Estimates, from a fitted model

Columns: ML-estimated band gap E_g [eV]; ML-estimated volume per atom [Å³ per atom]; ML-estimated thermal expansion coefficient [10⁻⁶/K]; ML-estimated polycrystalline shear modulus [GPa]
AlRbTe2, 2.61, 36.0, 29, 9.2
In6Li6Ge11Te24Se2, 0.91, 29.0, 16, 13.7
Li0.9Na0.1PrTe2, 1.62, 29.9, 20, 19.8
SiH6F2Ca6N4, 3.52, 12.98, 15, 35.3
tetragonal AlBr4Cu0.9Pt0.1 [P-42c], 3.75, 29.4, 21, 8.5
AuB5Te8 [P-42c], 1.06, 24.1, 11, 22.4
Ni0.9Nb0.1O, 3.26, 9.63, 11, 83
SnTe1.7Se0.3, 0.40, 30.8, 15, 15.3
InHg4As1.81Br4.19, 1.97, 29.1, 28, 9.8
Sr5Sb4O15, 4.27, 13.25, 10, 75
AsEuO3Rb, 1.89, 18.94, 19, 21.7
Nd2Ti1.98Ge0.02O7, 3.53, 12.28, 10, 87
Nb3Rb3Ge2O13, 3.74, 14.77, 8, 48.3
Zn0.55S0.7Ga0.45P0.3, 2.65, 20.1, 7.1, 39.1
Zn0.55S0.73Ga0.27As0.45, 1.83, 21.0, 9, 31.4
monoclinic Sr0.92Ba0.08P2 [P21/c], 1.42, 24.7, 13, 25.6